* Ge (110)–ZrZn2 interface: ML-DFT-r2SCAN interface energy 0.27 J m⁻²